Estimates, from a fitted model

Table. ML-estimated direct gap [eV].
FeBaS<sub>2</sub> [I-42d] | 1.1
magnesium methanide | 2.8
SnCa<sub>3</sub>Se<sub>4</sub> | 2.0
(CH<sub>3</sub>NH<sub>3</sub>)<sub>3</sub>Bi<sub>2</sub>F<sub>9</sub> | 5.4
ZnFeBiF8 | 4.2
Ag<sub>2</sub>Ba<sub>3</sub>Ge<sub>2</sub>Se<sub>8</sub> | 1.9
CsBaSbSe<sub>4</sub> | 2.1
Sn<sub>2</sub>ZnKAs<sub>3</sub> | 0.8